monoclinic AlGaMgO4 [P2/m]
functional: ML-r²SCAN+rVV10
bulk elastic modulus: 189 GPa

KBr(100)/SeO2(100) heterostructure
functional: ML-r²SCAN+rVV10 with HSE06 band edges
valence band discontinuity ΔEv (positive if higher in KBr): 2.64 eV

rhombohedral TmRbO2 [R-3m], substitutional chlorine impurity at the oxygen site (Cl_O), in the growth that favours it most
functional: ML-r²SCAN with HSE06 band edges
remark: further charges may be stable
defect formation energy at mid-gap: 2.13 eV

CoSi2(111)/1L-phosphorene contact
functional: ML-r²SCAN+rVV10 with HSE06 band edges
remark: this method failed a lab check
electron Schottky barrier: 0.56 eV

Pd5Cu4Al [P4/mmm], (312) surface
functional: ML-RPBE
S adsorption energy (RPBE): -1.24 eV

melt-quenched amorphous Ti0.74Pb0.15Ge0.11Ox
functional: ML-r²SCAN
remark: a learned potential made the glass
zero-frequency dielectric constant: 26.6

melt-quenched amorphous strontium silicon lanthanum oxynitride (Sr0.58Si0.3La0.12O1.075N0.19)
functional: ML-r²SCAN
remark: a learned potential made the glass
form. energy: -2.86 eV/atom

rhombohedral PuMnMg2O6 [R3], neutral oxygen vacancy (V_O), O-rich
functional: ML-r²SCAN+rVV10
formation enthalpy: 3.71 eV

In0.1875Al0.8125As/Zn0.375Cd0.625S on InAs(001)
functional: ML-HSE06+SOC
remark: this method failed a lab check
conduction band discontinuity ΔEc (positive if higher in Zn0.375Cd0.625S): -0.54 eV

RhAs on Si(001), with segregated Te
functional: ML-r²SCAN with HSE06 band edges
remark: this method failed a lab check
electron Schottky barrier: 0.44 eV

hexagonal Ni12Ca2Sb7 [P-6], neutral antimony vacancy (V_Sb), Sb-rich
functional: ML-r²SCAN
formation enthalpy: 1.86 eV

Al0.0625Ga0.9375As0.4375Sb0.5625/ZnSe heterostructure, pseudomorphic on GaAs(001)
functional: ML-HSE06+SOC
remark: this method failed a lab check
conduction band discontinuity ΔEc (positive if higher in ZnSe): -0.12 eV